Neural-network predictions for materials that may not exist:

ML-r²SCAN gives La3PdAl3Si2 in P-62m an imaginary part of the interband dielectric function at 5 eV of 7.42.
ML-r²SCAN gives LaCuGa2Pt in I-4m2 an imaginary part of the interband dielectric function at 5 eV of 8.6.
ML-r²SCAN predicts that Mo4C3Si in P63/mmc, no. 194 has an imaginary part of the interband dielectric function at 5 eV of 13.0.
ML-r²SCAN gives Hf21Zn3Mo4 in I4/mmm an imaginary part of the interband dielectric function at 5 eV of 8.9.
ML-r2SCAN+rVV10 predicts that SrSn4Se8 in R-3m has an imaginary part of the interband dielectric function at 5 eV of 8.5.
ML-r²SCAN predicts that V6W5As in Immm has an imaginary part of the interband dielectric function at 5 eV of 17.1.
ML-r²SCAN gives CaLa4MnV5Co2 in C2/m, no. 12 an imaginary part of the interband dielectric function at 5 eV of 5.89.
ML-r²SCAN predicts that MgGa12Al6 in R-3, no. 148 has an imaginary part of the interband dielectric function at 5 eV of 1.88.
ML-r2SCAN+rVV10 predicts that Ti2AsSe2 in R-3m, no. 166 has an imaginary part of the interband dielectric function at 5 eV of 8.02.
ML-r²SCAN predicts that Sr2Zn5Ga3 in P-4m2, no. 115 has an imaginary part of the interband dielectric function at 5 eV of 4.77.
ML-r²SCAN gives Ta2As5 in Pnma, no. 62 an imaginary part of the interband dielectric function at 5 eV of 17.1.
ML-r²SCAN gives UFeTe in P-62m, no. 189 an imaginary part of the interband dielectric function at 5 eV of 9.9.